- Sr2InNbO6 (space group No. 225), (111) surface, from the bulk band edges: ML-r2SCAN ionization potential 4.6 eV
- LiAl5SiSe2O8 (space group No. 2): ML-r2SCAN electron effective mass m* 0.5 mₑ
- NbGa7Sb8 (space group No. 216), (110) surface, from the bulk band edges: ML-r2SCAN ionization potential 4.6 eV
- BiBa5O10 (space group No. 1): ML-HSE06 estimated E_g 2.4 eV
- ordered Cd0.5Zn0.5Se (space group No. 31), indium-for-cadmium substitution: ML-r2SCAN+rVV10 with HSE06 band edges (remark: further charges may be stable) transition level ε(+/0) measured from the VBM 1.8 eV
- Al0.9375Ga0.0625As0.5P0.5/GaP interface, strained to GaAs (001): ML-HSE06 + spin-orbit coupling (remark: this method failed a lab check) valence band discontinuity ΔE_v (positive if higher in Al0.9375Ga0.0625As0.5P0.5) -0.4 eV
- amorphous C73B18N9 at 2.802 g/cm³: ML-r2SCAN+rVV10 (remark: a learned potential made the glass) Young's modulus 477 GPa
- Zn2GeS3 (space group No. 166), neutral zinc vacancy, Zn-rich: ML-r2SCAN formation enthalpy 2.0 eV
- P63/mmc Os(10-10) on P-62m CaAgAs(10-10): ML-r2SCAN+rVV10 with HSE06 band edges (remark: this method failed a lab check) E_c − E_F at the interface 0.0 eV
- In0.4375Ga0.5625As0.6875Sb0.3125/MgSe1−xTex (x = 0.375) interface, strained to GaSb (001): ML-HSE06 + spin-orbit coupling (remark: this method failed a lab check) conduction band discontinuity ΔE_c (positive if higher in MgSe0.625Te0.375) 1.2 eV
- MgAtF (space group No. 2): ML-r2SCAN+rVV10 electron effective mass m* 0.28 mₑ
- Li2Sn3S7 (space group No. 11): ML-r2SCAN total (electronic + ionic) dielectric constant 14
- P-3m1 PtTe2(0001) on C2/m AlNbO4(110): ML-r2SCAN+rVV10 (remark: this method failed a lab check) work of interfacial separation 0.4 J m⁻²
- AcPd3Te6 (space group No. 11): ML-HSE06 estimated E_g 0.0 eV
- Mn2Mo2P3La2 (space group No. 139): ML-r2SCAN+D4 modulus of rigidity (G) 55 GPa
- MgCd2Te3 (space group No. 9), cadmium vacancy, in the growth that favours it most: ML-r2SCAN+rVV10 with HSE06 band edges (remark: further charges may be stable) defect formation energy at mid-gap 1.4 eV
- Ge (germanium) (space group No. 229), isolated Cr impurity: ML-r2SCAN enthalpy of solution from the pure element 0.6 eV
- amorphous W75In19As6: ML-r2SCAN+rVV10 (remark: a learned potential made the glass) Young's modulus 146 GPa
- Na3In3Ge3RhF20 (space group No. 102): ML-r2SCAN hole effective mass m_h* 10 mₑ
- film of orthorhombic Sc2Se3(001) on cubic BaTe(100): ML-r2SCAN+rVV10 (remark: this method failed a lab check) work of interfacial separation 0.5 J m⁻²
- tetragonal ZnGa2S4(100) on top of cubic SrTiO3(100): ML-r2SCAN+rVV10 with HSE06 band edges valence band discontinuity ΔE_v (positive if higher in ZnGa2S4) -1.6 eV
- film of TiPt8 on β-Ga2O3(010): ML-r2SCAN with HSE06 band edges (remark: this method failed a lab check) E_c − E_F at the interface 0.7 eV
- Ca2Hf3PtSi4 (space group No. 115): ML-r2SCAN modulus of rigidity (G) 48 GPa
- C18H18Sb2O8 (space group P-1): ML-r2SCAN+rVV10 electron effective mass m* 4 mₑ
- MnMo2Cr (space group No. 99): ML-r2SCAN plasma frequency 3.8 eV
- P-4m2 InGaSb2(100) [zincblende (110)] on Cc Cu2GeS3(010): ML-r2SCAN+rVV10 with HSE06 band edges valence band discontinuity ΔE_v (positive if higher in InGaSb2) 0.5 eV
- Be8BCl3F16 (space group Imm2): ML-r2SCAN estimated E_g 5.5 eV
- Ba4Ta7Ag2Sn6Mo5 (space group P-62m): ML-r2SCAN estimated E_g 0.0 eV
- Sc0.9B0.1O1.5/monolayer WSe2 gate stack: ML-r2SCAN with hybrid band edges (remark: a learned potential made the glass; this method failed a lab check) conduction band offset (Sc0.9B0.1O1.5 relative to WSe2) 2.0 eV
- cubic ZnSe(110) on top of rhombohedral Ga2O3(0001): ML-r2SCAN+rVV10 with HSE06 band edges valence band discontinuity ΔE_v (positive if higher in ZnSe) 2.1 eV
- β-Al1.25In0.5Ga0.25O3/β-(AlxIn1−x)2O3 (x = 0.75) interface, strained to β-AlIn0.25Ga0.75O3 (−201): an ML model of a dielectric-dependent hybrid + spin-orbit coupling (remark: this method failed a lab check) conduction band discontinuity ΔE_c (positive if higher in β-Al1.5In0.5O3) 0.4 eV
- amorphous SiO2/HfO2 stack with an oxide layer whose cations are 50% aluminum and 50% neodymium: ML-r2SCAN (remark: a learned potential made the glass; this method failed a lab check; the HfO2 is largely crystalline) threshold voltage shift -0.31 V